| formula | theory | remark | work of separation [J/m2] |
|---|---|---|---|
| tetragonal Hf2Si(001)/hexagonal Zr(10-10) | ML-r²SCAN+rVV10 | this method failed a lab check | 4.1 |
| cubic Ge(111)/antifluorite Ir2P(100) | ML-r²SCAN+rVV10 | this method failed a lab check | 3.9 |